Machine-learning estimates, not calculations

crystal	symmetry	system	method	remark	result
m-HfO2	-	interstitial C next to interstitial H	ML-HSE06	shallow levels aren't counted	(+5/+3) level measured from the valence band maximum 2.35 eV
wurtzite AlN	-	Cl substituting for N directly beside a single Ti atom replacing Al	surrogate HSE06	shallow levels aren't counted	location of ε(0/-1) above the valence band edge 5.34 eV
hexagonal La2O3	P-3m1	Zn-on-La substitution paired with N at a site normally held by O at nearest-neighbour distance	ML-estimated HSE06	shallow levels aren't counted	transition level above valence band (-2/-4) 5 eV
beta-Ga2O3	C2/m	Al on Ga's site next to interstitial Co	ML-predicted HSE06	shallow levels aren't counted	thermodynamic +2/+1 level above the valence band 2.54 eV
sapphire (Al2O3)	-	P replacing an O atom beside La in place of one Al atom	ML-estimated HSE06	shallow levels aren't counted	ε(+3/+1) referenced to the valence band edge 2.32 eV